Crystal & Space group & System & Functional & Ionisation energy [eV] \\
\hline
(0 1 0)-oriented K$_4$HCl$_2$F surface & P2/m & from the bulk band edges & ML-r2SCAN+rVV10 & 4.57 \\
(1 1 0)-oriented CaNbO$_3$ surface & P$\bar{1}$ & from the bulk band edges & ML-hybrid DFT (HSE06) & 3.27 \\
(1 0 1)-oriented Nb$_2$WO$_8$ surface & Pmmn & from the bulk band edges & ML-hybrid DFT (HSE06) & 8.89 \\
(1 0 1)-oriented CsNaO surface & P4/nmm & from the bulk band edges & ML-DFT (r2SCAN) & 1.91 \\